# Estimates from a network trained on simulations (not calculations)

ML-r2SCAN+rVV10 predicts that CrCdP$_{2}$S$_{6}$ (2L) (remark: this method failed a lab check) has a separation work of 0.248 J m-2. ML-HSE06 with spin–orbit coupling predicts that the Hg$_{0.3125}$Cd$_{0.4375}$Mg$_{0.25}$S/Al$_{0.4375}$Ga$_{0.5625}$As heterojunction, pseudomorphic on In$_{0.0625}$Al$_{0.9375}$P(001) (remark: this method failed a lab check) has an E$_{c}$(second layer) - E$_{c}$(first layer) of 1.01 eV. ML-HSE06 with spin–orbit coupling gives the In$_{0.6875}$Al$_{0.3125}$P/Al$_{0.6875}$Ga$_{0.3125}$As$_{0.75}$Sb$_{0.25}$ heterojunction, pseudomorphic on GaAs(001) (remark: this method failed a lab check) an E$_{c}$(second layer) - E$_{c}$(first layer) of -0.04 eV. ML-r2SCAN gives neutral V$_{\mathrm{Br}}$ in C$_{12}$H$_{11}$BrN$_{2}$O [P-1] (Br-rich) a ΔE$_{f}$ of 2.20 eV. ML-r2SCAN predicts that neutral V$_{\mathrm{Cu}}$ in CuLi$_{2}$P [Cmcm] (Cu-rich) has a ΔE$_{f}$ of 1.00 eV. ML-r2SCAN+rVV10 predicts that ordered BaSe$_{0.75}$S$_{0.25}$ [P4/mmm] has an effective mass (holes) of 0.86 m₀. ML-r2SCAN+U+rVV10 gives TiHBrCl [Amm2] an E$_{f}$ of -1.28 eV atom⁻¹. ML-r2SCAN gives LaPd5 on CdTe(001) an interfacial energy of -0.22 J m-2. ML-r2SCAN+rVV10 gives Pm-3m Ti3InN(111) on P4/mbm Mo3B2(201) (remark: this method failed a lab check) an interface separation energy of 5.04 J m-2. ML-HSE06 predicts that Mg on Ga's site in InGaO3 [P63/mmc] (remark: further charges may be stable) has an acceptor ionization energy (0/-) of 0.78 eV. ML-r2SCAN with HSE06's shift gives 83HfO$_{2}$–17TiO$_{2}$ glass (mol%) (remark: a learned potential made the glass; this method failed a lab check) a predicted optical band gap E$_{g}$ from the Tauc plot of 4.33 eV. ML-r2SCAN gives In$_{2}$NaRb$_{5}$NHS$_{5}$ [P1] an E$_{f}$ of -1.05 eV atom⁻¹. ML-RPBE gives the (110) surface of Nd2CoRuGe2 [P-4m2] a RPBE adsorption energy of H of -0.73 eV. ML-r2SCAN gives a pair of Pd_Al and Al_Pd antisite defects in Pd$_{40}$Fe$_{9}$Al$_{9}$Ca [P6$_{3}$/mmc] (charge: 0) a ΔE for site exchange of a nearby atom pair of 0.94 eV. ML-r2SCAN+rVV10, quasi-harmonic to first order gives Gd$_{4}$PbS$_{3}$ [I4/mmm] a mean linear thermal expansion coefficient at 300 K from r2SCAN of 11.3 10⁻⁶/K. ML-r2SCAN+rVV10 predicts that Cs2HBr [R-3m] has an E$_{f}$ of -1.15 eV atom⁻¹. ML-r2SCAN+rVV10 gives the Mo-ended Mo$_{3}$Si(001)/Rh(111) interface (remark: this method failed a lab check) a work of interfacial separation per unit area of 4.75 J m-2. ML-r2SCAN with HSE06 band edges gives a Rh$_{3}$Te$_{2}$/AlGaAs$_{2}$(001) stack (remark: this method failed a lab check) an n-type SBH of 1.09 eV. ML-HSE06 with spin–orbit coupling gives the CdSe$_{0.375}$Te$_{0.625}$/CdSe$_{0.1875}$Te$_{0.8125}$ heterojunction, pseudomorphic on GaSb(001) (remark: this method failed a lab check) an E$_{v}$(first layer) - E$_{v}$(second layer) of -0.15 eV. ML-r2SCAN predicts that the (20-1) surface plane of manganese disulfide [C2/m] has a work function Φ of 5.87 eV. ML-r2SCAN gives Lu4ZrO2N4 [C2/m] a B$_{0}$ of 176 GPa. ML-r2SCAN+rVV10 with HSE06 band edges predicts that Al$_{\mathrm{Zn}}$ in ordered Cd$_{0.25}$Zn$_{0.75}$Se [Pmn2$_{1}$] (in the growth that favours it most) (remark: further charges may be stable) has a formation energy (E$_{F}$ = E$_{g}$/2) of -0.30 eV. ML-r2SCAN+rVV10 gives the (11-20) surface of CdZnSe2 [R32] a surface energy of 0.40 J m-2. ML-r2SCAN predicts that a largely disordered OsPb/a-ZrO$_{2}$ gate stack (remark: a learned potential made the glass; this method failed a lab check) has an effective work function of 4.13 eV. ML-HSE06 predicts that interstitial Zr in Zr3BN5 [Pnma] (remark: further charges may be stable) has a (+/0) thermodynamic transition level above the valence band edge of 2.05 eV. ML-r2SCAN+rVV10 predicts that amorphous Si67Sr26Al7 oxide (remark: a learned potential made the glass) has a modulus of elasticity of 64 GPa. ML-r2SCAN predicts that Pd$_{5}$NbMg$_{4}$ [P4/mmm] has a G of 47.0 GPa. ML-r2SCAN+rVV10 predicts that Cmcm LaRh(010) on F-43m ZnS(110) (remark: this method failed a lab check) has an interface separation energy of 1.37 J m-2. ML-HSE06 gives Bi vacancy in Bi2Fe2Ga2O9 [P-1] (remark: further charges may be stable) an acceptor ionization energy (0/-) of 1.18 eV. ML-r2SCAN predicts that the (001) surface plane of TaURbO$_{6}$ [Imma] has a surface energy of 0.78 J m-2. ML-r2SCAN with hybrid band edges predicts that amorphous Al0.9Ga0.1O1.5 on monolayer WS2 (remark: a learned potential made the glass; this method failed a lab check) has a conduction band offset (barrier for electrons) of 1.48 eV. ML-r2SCAN predicts that Nb$_{2}$RaK$_{2}$O$_{7}$ [I4/mmm] (at 300 K) has a κ$_{L}$ (isotopically pure) of 3.9 W m⁻¹ K⁻¹.